These calculated values have been blurred a little, so none is exact.

Question: For a complex of beryllium at the gallium position and interstitial fluorine in wurtzite gallium mononitride (remark: Be_Ga–F_i can rearrange into a lower defect; F_i can rearrange into a lower defect), what is the association energy for neutral defects (positive = bound) in approximate HSE? Answer: 3.0 eV.
Next is interstitial titanium (Tiᵢ) diffusion in rhombohedral lanthanum aluminium oxide (R3̄c, +4 charge state) (remark: In r2SCAN a form with the displaced host atom further from the guest, or the host further rearranged, lies up to 0.3 eV below the lowest compact form), where approximate HSE puts the Em (3D) at about 2.46 eV.
We report the approximate r2SCAN+rVV10 with HSE06 band edges valence-band edge of the film above that of the substrate for R-3m NaErS2(0001) on Fm-3m SrTe(100) (remark: 4f levels left out) as -0.77 eV.
For a system consisting of Al on Hf's site next to F on O's site in monoclinic HfO2 (P21/c), the approximate r²SCAN (+/0) donor level above the valence band is about -0.48 eV.
If you need the metastable (2-/3-) triple acceptor level above the valence band for a complex of gallium at the zirconium position and magnesium at the zirconium position in monoclinic zirconium(IV) oxide, approximate HSE gives 1.99 eV.
For the association energy for neutral defects (positive = bound) for a complex of zirconium at the silicon position and the oxygen self-interstitial in alpha-quartz silicon(IV) oxide, the approximate HSE value is about -0.1 eV.
Going by approximate r²SCAN, the E_form(vacancy) for vacancy-assisted diffusion of substitutional zinc on molybdenum sites in bcc molybdenum (Im3̄m) should be 3.43 eV.
Here the energy of segregation to the interface from within GaP for interstitial fluorine at the interface of GaP grown on (001)-oriented silicon (at a coverage of 1.69 × 10¹⁴ atoms cm⁻²) is given by approximate r²SCAN as about -0.53 eV.
Evaluating the unrelaxed W_sep for Co (101̄0)/1L-Bi₂Se₃ (remark: the sheet didn't stay whole) with approximate r2SCAN+rVV10 gives 2.72 J m⁻².
When a complex of nitrogen at the oxygen position and interstitial hydrogen in monoclinic hafnium(IV) oxide is treated with approximate r²SCAN, the (0/2-) transition level above the valence band is about 4.5 eV.
The approximate HSE06 + spin-orbit coupling conduction-band edge of the second layer above that of the first layer for the GaSb/In₀.₁₈₇₅Al₀.₈₁₂₅As₀.₁₈₇₅Sb₀.₈₁₂₅ heterojunction on InAs(001) is about 0.54 eV.
For reference, the approximate r²SCAN rigid work of separation for crystalline WN/ZrO₂ (remark: a learned potential made the glass) is about 2.57 J m⁻².
In the approximate r²SCAN description of In migration by the interstitial mechanism in SnO (P4/nmm, tetragonal, charge +1), the upper-bound estimate of the three-dimensional migration energy barrier is about 1.26 eV.
What does approximate r2SCAN+rVV10 with HSE06 band edges give for the n-SBH of P3̄m1 La₂O₂Se (0001) contacted by Pm3̄m Cu₃Au (111) (remark: this method failed a lab check: a barrier's change between two metals on one substrate)? 1.8 eV.
This section concerns CuZn (110)/MoB (110) (α-MoB structure), whose work of separation W_sep in approximate r2SCAN+rVV10 is 3.49 J m⁻².
As for N_As or N_P at the In₀.₅Ga₀.₅As/InP(001) interface (at a coverage of 1.43 × 10¹⁴ atoms cm⁻²), the substitutional impurity energy on the phosphorus site in the bulk region of InP, referenced to the principal interface site with approximate r²SCAN comes out at about 0.00 eV.
